Estimates, from a fitted model

Columns: ML-estimated mean atomic volume [Å³/atom]; ML-estimated room-temperature thermal conductivity [W/(m K)]; ML-estimated bulk modulus [GPa]; ML-estimated isotropic shear modulus [GPa]
AlMg$_2$SrN$_3$ 13.14, 3.5, 114, 71
Sc0.99Eu0.01AlO3 9.31, 7.3, 222, 128
FeLaPr$_3$ 30.5, 1.2, 36.3, 15.0
Ca2GeTaTe6 30.3, 0.63, 30.6, 16.3
V$_2$CoBa$_2$O$_8$ 15.08, 1.8, 70, 32.8
C$_7$H$_{12}$Pd 8.99, 2.9, 10.1, 5.4
SrCdSiSe$_4$ 26.9, 0.78, 38.6, 18.8
TbK$_3$Te$_3$ 39.3, 0.9, 17.8, 9.0